Estimates, from a fitted model

# ML-estimated θ_D [K]; ML-estimated linear thermal expansion coefficient [×10⁻⁶ K⁻¹]; ML-estimated energy of formation [eV/atom]; ML-estimated bulk modulus [gigapascals]
FeI3: 120 28.2 -0.30 13
LaCo4As12: 405 10.1 -0.41 120
LiNi2Se2: 236 20.8 -0.56 56
Gd5Rh2Bi4: 189 12.8 -0.91 67
YGe3: 326 15.2 -0.53 78
FeNi2: 451 12.0 -0.08 180
Sr2CuTe0.71W0.29O6: 398 10.9 -2.26 130
Ni6W6Ir: 408 7.3 -0.10 290